Estimated by a model fitted to DFT

ZrO2 (P42/nmc), interstitial Co atoms with charge +1, tetragonal by ML-predicted r2SCAN -> activation energy for migration 1.93 eV
Ge, Mn atom at an interstitial site in the 0 charge state, diamond-cubic by surrogate r2SCAN -> migration barrier 0.33 eV
BN (F-43m), Ge(i) carrying total charge 0, zinc-blende by ML-predicted r2SCAN -> hopping barrier for long-range diffusion 1.52 eV
ZnSe (F-43m), Y migration by the vacancy mechanism, zinc-blende, on Zn's site, paired with a vacancy of Zn, charge -1 by ML-predicted r2SCAN -> energy barrier for diffusion (excluding formation) 1.58 eV
bixbyite Sc2O3, +1 state of the interstitial Re atom by ML-estimated HSE06 -> activation energy for migration 2.44 eV
SiC (P63mc), O migration by the interstitial mechanism, 4H, charge +2 by ML-HSE06 -> hopping barrier for long-range diffusion 3.09 eV
CdTe (F-43m), Si migration by the vacancy mechanism, zinc-blende, on Cd's site, paired with a vacancy of Cd, charge -2 by estimated r2SCAN -> migration barrier 1.66 eV
monoclinic HfO2, interstitial W, q = +1 by ML-predicted HSE06 -> migration barrier 3.08 eV
zinc-blende ZnTe, Mn_Zn-V_Zn pair in charge state 0 by ML-r2SCAN -> hopping barrier for long-range diffusion 1.44 eV
Si, interstitial Ta atom in charge state -1, diamond-cubic by ML-predicted r2SCAN -> kinetic barrier to long-range diffusion 2.16 eV
GeO2 (P3121), vacancy-mediated nitrogen diffusion, α-quartz, on O's site, paired with a vacancy of O, charge +3 by surrogate HSE06 -> migration barrier 2.54 eV
WSe2 (P63/mmc), Nb_i [+2], bulk 2H by ML-estimated r2SCAN -> diffusion barrier 1.68 eV
α-Al2O3, P_O bound to a nearest-neighbour O vacancy with charge +1 by estimated r2SCAN -> migration barrier 2.7 eV
AlN, interstitial S atoms carrying total charge +2, wurtzite by ML-predicted r2SCAN -> migration enthalpy 1.54 eV
Ga2O3, Fe_i^+1, β-phase by surrogate r2SCAN -> rate-limiting migration barrier 0.14 eV
AlAs (F-43m), interstitial Si in charge state +2, zinc-blende by ML-r2SCAN -> long-range migration barrier 1.15 eV
SiGe, ordered as zinc blende (the real alloy is random), Ta_i carrying total charge +4 by surrogate r2SCAN -> diffusion barrier 1.93 eV
Co (P63/mmc), Se migration by the vacancy mechanism, hcp, on Co's site, paired with a vacancy of Co by ML-predicted r2SCAN -> migration barrier 0.86 eV
CaF2 (Fm-3m), interstitial Ga diffusion, fluorite-type, charge +1 by surrogate r2SCAN -> migration enthalpy 1.1 eV
WC-type TaN, O_Ta-V_Ta pair by ML-predicted r2SCAN -> hopping barrier for long-range diffusion 3.86 eV
Si2N2O (Cmc21), interstitial Co atom [+2], orthorhombic by ML-estimated r2SCAN -> long-range migration barrier 0.47 eV
LaAlO3, +3 state of mobile interstitial Sb, rhombohedral by estimated r2SCAN -> migration energy 1.75 eV
BeO, 0 state of substitutional Ge on the Be sublattice diffusing with a Be vacancy, wurtzite by ML-estimated r2SCAN -> energy barrier for diffusion (excluding formation) 2.27 eV
bixbyite In2O3, interstitial Fe atom in charge state +4 by ML-estimated r2SCAN -> migration enthalpy 1.25 eV
zinc-blende GaAs, interstitial W atom carrying total charge 0 by estimated r2SCAN -> migration barrier 1.38 eV
cuprite Cu2O, +3 state of Mn atom at an interstitial site by surrogate HSE06 -> long-range migration barrier 0.67 eV
TiSi2 (Fddd), N migration by the vacancy mechanism, C54, on Si's site, paired with a vacancy of Si by ML-predicted r2SCAN -> activation energy for migration 1.17 eV
SnO, mobile interstitial Mn with charge +1, tetragonal by ML-r2SCAN -> activation energy for migration 0.69 eV
InGaAs2 (P-4m2), Si(As) diffusing via V(As) with charge +2, ordered zinc-blende by surrogate r2SCAN -> migration barrier 2.08 eV
TaC (Fm-3m), Sr_C–V_C pair, rock-salt by ML-predicted r2SCAN -> energy barrier for diffusion (excluding formation) 3.81 eV
Si3N4 (P63/m), vanadium migration by the interstitial mechanism, β-phase, charge 0 by ML-estimated r2SCAN -> migration barrier 0.73 eV
MgO (Fm-3m), migration of interstitial Cr, rock-salt, charge +2 by ML-estimated r2SCAN -> migration barrier 0.67 eV